# Estimates from a network trained on simulations (not calculations)

[ML-r²SCAN+rVV10 shifted to the HSE06 gap] Sb9H12N4O3 (P-1, No. 2): ideal PCE at 0.5 μm absorber thickness (direct transitions only) = 13.9 %